Every entry in this file is a machine-learned estimate of what the listed functional would return, not a calculated or measured result. Some random noise has been added.

For reference, the surrogate HSE06 Eb (energy cost of separating the pair) for neutral pair from neutral constituents for C on O's site next to Mg on Cu's site in Cu2O (Pn-3m) is 1.1 eV.
Evaluating the binding energy E$_b$ (positive if bound) for neutral pair from neutral constituents for Mn on Zr's site next to interstitial Pd in monoclinic ZrO2 (P21/c) with surrogate HSE06 gives 4.9 eV.
Here the binding energy (positive if they attract) (between neutral defects) for a Mg_Si-Cd_Si pair in silicon-I is given by surrogate HSE06 as 1.4 eV.
System: an extra Mn atom between lattice sites at the buried interface of Sc3RuC4-covered Si(110) (remark: an idealized interface); functional: surrogate r2SCAN; segregation energy per atom (most stable interface position minus a position inside the semiconductor): -1.9 eV.
The table lists the surrogate HSE06 association energy (positive means attraction) for neutral defects for a Mo–As defect pair (Mo<sub>i</sub>–As<sub>Si</sub>) in Si as about 0.43 eV.
